Estimates from a network trained on simulations for possibly hypothetical materials

With ML-r2SCAN shifted to the HSE06 gap, we obtain for HfSn4O10 (space group P-1) a Abbe number of 36.8.

Calculations on CsLaU2O8 (space group P-3m1) with ML-r2SCAN shifted to the HSE06 gap yield a Abbe number of 24.3.

With ML-r2SCAN shifted to the HSE06 gap + SOC, we obtain for CsThSe2Cl (space group P21/m) a Abbe number of 11.9.

With ML-r2SCAN+rVV10 shifted to the HSE06 gap, we obtain for CsInAs2Se3S4 (space group C2) a Abbe number of 8.3.

Calculations on Ca2B2O5 (space group Pnma) with ML-r2SCAN+U shifted to the HSE06 gap yield a Abbe number of 66.

With ML-r2SCAN+rVV10 shifted to the HSE06 gap, we obtain for K12Sr2CdI18 (space group P-43n) a Abbe number of 23.3.

With ML-r2SCAN+rVV10 shifted to the HSE06 gap, we obtain for C18H28Cl4N4Ga10Se2Zn (space group P-1) a Abbe number of 21.1.

With ML-r2SCAN+rVV10 shifted to the HSE06 gap, we obtain for (C6H18P2)Cl2 (space group P-1) a Abbe number of 44.5.

Calculations on IrPtBr2Cl4 (space group Pm) with ML-r2SCAN+rVV10 shifted to the HSE06 gap yield a Abbe number of 6.5.

Calculations on Li2Cr2PbS6 (space group C2/m) with ML-r2SCAN shifted to the HSE06 gap yield a Abbe number of 6.6.

With ML-r2SCAN shifted to the HSE06 gap, we obtain for Sr2Zr3Pt2Pb3O15 (space group P1) a Abbe number of 18.9.

With ML-r2SCAN+rVV10 shifted to the HSE06 gap, we obtain for K2HfI2Br4 (space group C2/m) a Abbe number of 16.5.

With ML-r2SCAN shifted to the HSE06 gap, we obtain for Cd2P2O7 (space group C2/m) a Abbe number of 66.

With ML-r2SCAN shifted to the HSE06 gap, we obtain for Ba4Sr2Np3Tl9O18 (space group P-1) a Abbe number of 15.2.

With ML-r2SCAN shifted to the HSE06 gap, we obtain for CsMg3AlV3H5O14 (space group Cc) a Abbe number of 32.6.

Calculations on SrGeOF2 (space group C2/m) with ML-r2SCAN+rVV10 shifted to the HSE06 gap yield a Abbe number of 23.7.

With ML-r2SCAN shifted to the HSE06 gap, we obtain for Lu4Hf3O12 (space group P-1) a Abbe number of 51.9.

Calculations on Na9Co3Si12O32Br2 (space group P-1) with ML-r2SCAN shifted to the HSE06 gap yield a Abbe number of 40.5.

Calculations on C9H8V2O (space group P2_1) with ML-r2SCAN+rVV10 shifted to the HSE06 gap yield a Abbe number of 11.5.

With ML-r2SCAN+rVV10 shifted to the HSE06 gap, we obtain for Rb2Be3Zn7S11 (space group Ibam) a Abbe number of 22.6.

Calculations on Hf15SiO32 (space group P1) with ML-r2SCAN shifted to the HSE06 gap yield a Abbe number of 47.7.

With ML-r2SCAN shifted to the HSE06 gap, we obtain for Pb5Zr3Ti2O15 (space group Cm) a Abbe number of 21.0.

With ML-r2SCAN shifted to the HSE06 gap, we obtain for HfGeO4 (space group Cmmm) a Abbe number of 44.2.

With ML-r2SCAN shifted to the HSE06 gap, we obtain for KSmTa2O7 (space group P4/mmm) a Abbe number of 37.9.